# Approximate values from a learned model (not simulated directly)

crystal; symmetry; method; remark; result
amorphous Al50Ta27Mg23 oxide; -; an ML model of a learned potential; -; mass density (ρ) 4.80 g cm⁻³
CoPd5Sb3; Amm2; ML-r²SCAN; -; bulk modulus B_0 134 GPa
crystalline Rh3AlV4/amorphous ZrO2 gate stack, with 4.5 interfacial O atoms per nm²; -; ML-r²SCAN; a learned potential made the glass; rigid work of separation 3.34 J/m2
CoCr on amorphous Al2O3; -; ML-r²SCAN; "a learned potential made the glass; this method failed a lab check"; effective work function (EWF) 4.24 eV